Rough figures, taken from calculations and perturbed at random.

With the approximate DFT (r2SCAN) functional, the solute-vacancy binding energy (positive if they attract) for Si migration by the vacancy mechanism in Al (Fm-3m, fcc, on Al's site, paired with a vacancy of Al) works out to about 0.03 eV.
The approximate hybrid DFT (HSE06) result for the segregation energy (from the interior of Si0.5Ge0.5) of an interstitial Li atom at the Si₀.₅Ge₀.₅-on-Ge(001) interface (2D concentration of 1.55×10¹⁴ atoms per cm²) (remark: the alloy is an ordered stand-in) is about 0.15 eV.
With exchange and correlation described by approximate DFT (r2SCAN), the lowest energy found relative to the nearest pair (charge +2, 3.57 Å apart) for the F-F pair (F_O–F_O) in rhombohedral AlLaO₃ is 0.07 eV.
The metastable transition level below conduction band (0/-1) that approximate hybrid DFT (HSE06) assigns to the Sn-P pair (Sn_C–P_C) in cubic diamond (C) (remark: P_C–Sn_C(-1) may not be converged) is about 0.67 eV.
Question: For the Ti host with Ru solute at T = 400 K, what is the free energy of segregation to grain boundaries in approximate DFT (r2SCAN)? Answer: -0.73 eV.
Going by approximate hybrid DFT (HSE06), the metastable transition level below conduction band (+1/0) for the S-O pair (S_N–O_N) in c-BN should be about 1.94 eV.
